Properties predicted by machine learning for real and hypothetical materials:

formula; method; remark; result
antifluorite Rh2P(100)/rhombohedral CsICl2(01-12) interface; ML-r²SCAN+rVV10 with HSE06 band edges; this method failed a lab check; φ_Bn 1.84 eV
amorphous Al42Si39B11Y8 oxynitride with 33% N; ML-r²SCAN+rVV10; a learned potential made the glass; mass density ρ_m 3.05 g/cc